Machine-learning estimates for possibly hypothetical materials (not simulated directly):

Calculations on the Tl(0001)/Si2N2O(010) interface with ML-r2SCAN+rVV10 (remark: this method failed a lab check) yield a separation work of 0.9 J/m2. With ML-r2SCAN with HSE06 band edges, we obtain for the LaB6–CdZnTe2(110) interface (remark: this method failed a lab check) a barrier height ΦBn of 0.5 eV. Calculations on Nb on Hf's site in HfMo2O8 (space group P-31c) with ML-HSE06 (remark: further charges may be stable) yield an ε(0/-1) − Ev of 4.2 eV. Calculations on Mn at infinite dilution in cubic elemental chromium (space group Im-3m) with ML-r2SCAN yield an enthalpy of solution from the pure element of 0.3 eV. Calculations on orthorhombic Sn2GeTeSe2 (space group Pnma) with ML-r2SCAN+rVV10 yield an estimated VBM–CBM gap of 0.6 eV. Calculations on the rhombohedral molybdic anhydride (01-12) surface (space group R3c) with ML-r2SCAN yield a VBM depth below vacuum of 8.5 eV. Calculations on the (112) surface of tetragonal Hf2NbBi intermetallic (space group P42/mmc) with an ML model of the study of adsorption in HSE06 (starting from r2SCAN's structures) yield an E_ads(H) from HSE06 of -1.2 eV. With ML-r2SCAN+rVV10, we obtain for bilayer Au2Te3O10 (remark: this method failed a lab check) a work of adhesion (Wad) of 0.58 J/m2.